ML-HSE06 hybrid DFT predicts that the (100) surface of Cr2RuTeO8 [Cmmm] (from the bulk band edges) has an IP of 7.59 eV. ML-HSE06 hybrid DFT gives a (102)-oriented surface of BaFSbSr [P4/nmm] (from the bulk band edges) an IP of 3.34 eV. ML-r2SCAN meta-GGA predicts that a (100)-oriented surface of AuF₆LiPd [P4₂nm] (from the bulk band edges) has an IP of 7.69 eV. ML-HSE06 hybrid DFT predicts that a (110)-oriented surface of Mn₂O₇P₂ [C2/m] (from the bulk band edges) has an IP of 7.17 eV. ML-r2SCAN meta-GGA gives a (0001)-oriented surface of GdKS₂ [R3̄m] (from the bulk band edges) an IP of 2.14 eV. ML-HSE06 hybrid DFT gives a (100)-oriented surface of Al₇O₇₂V₂₄Y [P1̄] (from the bulk band edges) an IP of 9.24 eV. ML-r2SCAN meta-GGA predicts that a (201)-oriented surface of Cd₃O₈V₂ [C2/m] (from the bulk band edges) has an IP of 7.40 eV. ML-HSE06 hybrid DFT predicts that a (001)-oriented surface of Mo₃O₁₂Sc₂ [Pbcn] (from the bulk band edges) has an IP of 10.01 eV. ML-r2SCAN meta-GGA gives a (104)-oriented surface of BNaO₅S [Pbcm] (from the bulk band edges) an IP of 8.25 eV. ML-HSE06 hybrid DFT gives a (110)-oriented surface of As₄In₂Sr₃ [Pnnm] (from the bulk band edges) an IP of 3.71 eV. ML-r²SCAN+U gives the (31-1) surface of NiMgO2 [C2/m] (from the bulk band edges) an IP of 5.13 eV. ML-HSE06 hybrid DFT predicts that a (101̄4)-oriented surface of AgSScTe [R3̄m] (from the bulk band edges) has an IP of 5.34 eV. ML-r2SCAN meta-GGA predicts that a (110)-oriented surface of AlCs₃O₇Ti₂ [C2/c] (from the bulk band edges) has an IP of 4.47 eV. ML-r2SCAN meta-GGA gives the (11-2) surface of AlHfBO5 [C2/m] (from the bulk band edges) an IP of 7.66 eV. ML-HSE06 hybrid DFT predicts that a (201)-oriented surface of O₅Sr₃Ti [P4/mmm] (from the bulk band edges) has an IP of 4.90 eV. ML-HSE06 hybrid DFT gives a (0001)-oriented surface of Ba₂MoO₆Zn [R3̄] (from the bulk band edges) an IP of 5.58 eV.